Machine-learning estimates, not calculations

ML-estimated r2SCAN+rVV10 run on HfGeTe₄(010)/TmNiSb(110) finished: ideal work of separation (W_sep) = 1.01 J m⁻²
ML-estimated r2SCAN+rVV10 run on Pnma CaSnO3(010) on P21/c Pb2O3(10-1) finished: ideal work of separation (W_sep) = 1.32 J m⁻²
ML-estimated r2SCAN+rVV10 run on Au(110)/MgSiN₂(010) (remark: this method failed a lab check: work of separation) finished: ideal work of separation (W_sep) = 1.26 J m⁻²
ML-estimated r2SCAN+rVV10 run on Nb₃B₂(100)/In(101) finished: ideal work of separation (W_sep) = 2.67 J m⁻²